Approximate values: calculated results with some random noise added.

If approximate r²SCAN+rVV10 is used for Cu(001)/CoSi2(111) (fluorite type), the resulting interface separation energy is 3.2 J/m^2.
Here the free energy change per solute atom on segregation from the bulk to grain boundaries for Al dissolved in W at 400 K is given by approximate r²SCAN as about -0.8 eV.
Turning to Mg in place of Ga or In at the interface of In0.25Ga0.75As on GaAs(001) (1.56×10¹⁴ per cm²), the approximate HSE06 interfacial segregation energy relative to bulk In0.25Ga0.75As amounts to about 0.06 eV.
Evaluating the pair binding energy (neutral pair from neutral constituents, isolated defects minus complex) for a defect pair of an O vacancy and a H interstitial (V_O–H_i) in zircon-type ZrSiO4 with approximate HSE06 gives about 2.5 eV.
In the case of a defect pair of N replacing O and Ti replacing Hf (N_O–Ti_Hf) in ordered Hf0.5Zr0.5O2 (Pc, #7, an ordered alloy), the metastable E_c − ε(+/0) from approximate HSE06 is 3.8 eV.
With the approximate HSE06 functional, the ΔE for solute transfer (bulk In0.5Ga0.5As → bulk In0.5Al0.5As) for Se incorporated on the As sublattice at the In0.5Al0.5As-on-In0.5Ga0.5As(001) interface (1.44×10¹⁴ per cm²) works out to 0.1 eV.
Within the approximate HSE06 approximation, the segregation energy relative to bulk silicon for Cu in an interfacial interstitial site of the Si0.75Ge0.25/Si(110) heterostructure (1.19×10¹⁴ per cm²) (remark: the alloy is an ordered stand-in) takes the value -0.02 eV.
The approximate HSE06 result for the pair binding energy (neutral pair from neutral constituents, isolated defects minus complex) of Zr on Y's site next to interstitial O in cubic Y2O3 (Ia-3) is 2.76 eV.
Property: n-type Schottky barrier height; system: Fdd2 Y3Ge5(010) on P63mc MgTe(11-20) (remark: this method failed a lab check: a barrier's change between two metals on one substrate); approximate r²SCAN+rVV10 with HSE06 band edges value: 1.61 eV.
Method: approximate HSE06; property: migration energy (E_m) for three-dimensional transport; structure: Cl migration by the interstitial mechanism in Al2O3 (R-3c, corundum, charge +1); value: about 1.83 eV.
If approximate r²SCAN is used for the Bi–vacancy pair (E center) (Bi_Si–V_Si) in diamond cubic silicon (Fd-3m, #227) (remark: the host may rearrange around v_Si(-2)), the resulting pair binding energy ((Bi_Si–V_Si)^- formed from Bi_Si^+ + V_Si^2-, isolated defects minus complex) is about 2.14 eV.
Approximate HSE06 predicts the pair binding energy (Fermi energy at the conduction band edge, isolated defects minus complex) for a defect pair of Si replacing Al and a H interstitial (Si_Al–H_i) in rhombohedral perovskite lanthanum aluminate to be 0.4 eV.
Note on vacancy-assisted diffusion of substitutional Zn on Cd sites in CdTe (cadmium telluride) (F-43m, #216, zinc-blende, 2- charge state): migration energy (E_m) for three-dimensional transport with approximate HSE06 is 1.66 eV.
In approximate r²SCAN, the segregation energy relative to bulk silicon associated with F in an interfacial interstitial site of the Ge-on-Si(110) heterostructure (0.8×10¹⁴ per cm²) is 0.00 eV.
With approximate r²SCAN, the interfacial segregation energy relative to bulk In0.5Ga0.5P for a substitutional Mg impurity (Ga or In site) at the In0.5Ga0.5P/GaAs(001) interface (1.56×10¹⁴ per cm²) is about -0.22 eV.
Turning to a defect pair of Mg replacing Hf and Sn replacing Hf (Mg_Hf–Sn_Hf) in monoclinic hafnium oxide (P21/c, #14), the approximate HSE06 pair binding energy ((Mg_Hf–Sn_Hf)^0 formed from Mg_Hf^0 + Sn_Hf^0, isolated defects minus complex) amounts to about -0.3 eV.
